Estimates from a network trained on simulations for real and hypothetical materials (not first-principles results)

- Hf$_{2}$Pd$_{9}$Al [#140]: ML-r2SCAN meta-GGA plasma frequency ω$_{p}$ 3.30 eV
- Sc2TcCu [P4/mmm]: ML-r2SCAN meta-GGA plasma frequency ω$_{p}$ 4.82 eV
- Sr$_{7}$CaSb$_{7}$Pd$_{8}$N [#109]: ML-r2SCAN meta-GGA plasma frequency ω$_{p}$ 2.61 eV
- La$_{4}$Al$_{5}$Ni$_{5}$Ag$_{8}$ [#69]: ML-r2SCAN meta-GGA plasma frequency ω$_{p}$ 3.30 eV